Approximate values: calculated results with some random noise added.

In approximate r2SCAN+rVV10, the separation work associated with Ni3P (110) (I-4) grown on SrMg (100) (Pm-3m) is 2.40 J m⁻².
Estimated (-/2-) charge transition level above the VBM for O on C's site in C (Fd-3m) (approximate HSE06): about 5.13 eV.
Result for Fe interstitial migration in GeO2 (P3_121, No. 152, α-quartz, 2+ charge state, unpaired electrons: 4), approximate HSE06 level, migration energy along [0 0 1]: about 0.35 eV.
With the approximate r2SCAN+rVV10 with HSE06 band edges functional, the conduction band offset (Lu2SiO5 relative to KHgF3) for the Lu2SiO5 (10-1) (C2/c)/KHgF3 (100) (Pm-3m) heterointerface works out to 4.9 eV.
The pairing energy (positive = bound) for Ge_La^+ + Si_La^+ ⇌ (Ge_La–Si_La)^2+ that approximate r2SCAN assigns to Si on the La site next to Ge on the La site (Si_La–Ge_La) in hexagonal La2O3 (P-3m1, No. 164) is 0.1 eV.
This section concerns the Si-on-Si0.75Ge0.25(001) heterojunction with Sb incorporated on an interfacial Ge or Si lattice site (1.66 × 10¹⁴ atoms per square centimeter) (remark: the alloy is an ordered stand-in), whose segregation energy relative to bulk silicon in approximate r2SCAN is 0.0 eV.
For a Mo (110)/YF3 (111) stack, the ΦBn expected from approximate r2SCAN+rVV10 with HSE06 band edges is 3.7 eV.
Within the approximate r2SCAN approximation, the segregation energy at the most favourable site for the Mo(K) alloy at 400 K takes the value about -2.8 eV.
Estimated ΦBn for YIr2 in contact with ZnO (0001) (remark: this method failed its lab check) (approximate r2SCAN with HSE06 band edges): about 0.2 eV.
Property: (+/0) charge transition level above the VBM; system: H in an interstitial position next to vanadium on the Si site in 4H-SiC (P6_3mc, No. 186); approximate HSE06 value: 1.1 eV.
Within the approximate r2SCAN approximation, the Q (diffusion) for Ru migration by the vacancy mechanism in Al (Fm-3m, fcc, on Al's site, paired with a vacancy of Al) takes the value 2.72 eV.
For vacancy-assisted diffusion of substitutional Ga on Co sites in CoSi2 (Fm-3m, No. 225, fluorite-type), approximate r2SCAN gives the E_mig for 3D diffusion as 3.08 eV.
